Surrogate-model predictions

Pm-3m Ti3AlC (100)/I4_1md TaP (001) by estimated r2SCAN+rVV10 => work of separation 4.4 J/m²
Cmcm TiSi2(010) on Cmmm CdUO4(010) by estimated r2SCAN+rVV10 (remark: this method failed a lab check: work of separation) => work of separation 2.09 J/m²
P4_2/mnm TaO2 (101)/Cmcm CrB (021) by estimated r2SCAN+rVV10 => work of separation 4.07 J/m²
Pmmn TaNi3(100) on Pnma BaI2(101) by estimated r2SCAN+rVV10 (remark: this method failed a lab check: work of separation) => work of separation 0.93 J/m²
P6_3/mmc PtSb (10-11)/F-43m SiC (100) by estimated r2SCAN+rVV10 (remark: this method failed a lab check: work of separation) => work of separation 3.89 J/m²
Cmcm ZrSi2(010) on Pnma Cr3C2(100) by estimated r2SCAN+rVV10 => work of separation 4.34 J/m²
Pnnm NiSb2(010) on Pna21 ZnSiN2(100) by estimated r2SCAN+rVV10 (remark: this method failed a lab check: work of separation) => work of separation 1.11 J/m²
Fm-3m Co (100)/R-3m KPrS2 (10-14) by estimated r2SCAN+rVV10 (remark: this method failed a lab check: work of separation) => work of separation 1.24 J/m²
P6/mmm LaZn5 (11-21)/Pnma Ca2Sn (100) by estimated r2SCAN+rVV10 (remark: this method failed a lab check: work of separation) => work of separation 1.49 J/m²
Pm-3m LaPd3 (110)/Cmcm TaB (001) by estimated r2SCAN+rVV10 => work of separation 4.08 J/m²
Pnma IrGe (001)/Fdd2 Ag2O3 (110) by estimated r2SCAN+rVV10 (remark: this method failed a lab check: work of separation) => work of separation 3.68 J/m²
Pnma Co2Si (001)/I4/mmm HfH2 (101) by estimated r2SCAN+rVV10 => work of separation 3.04 J/m²